crystal & space group & system & theory & remark & result \\
\hline
Ga1 In1 P2 & P-4m2, no. 115 & cerium substituting for indium (CeIn), defect formation energy minimized over growth conditions & ML-r²SCAN with HSE06 band edges & further charges may be stable & defect formation energy at mid-gap 2.46 eV \\
Cd2 Hg2 Mg1 Se5 & I-4m2, no. 119 & boron interstitial (B_i) & an ML model of the study of a defect (r²SCAN+rVV10, against HSE06's band edges) & further charges may be stable & mid-gap defect formation energy in the most favourable chemical-potential limit 1.51 eV \\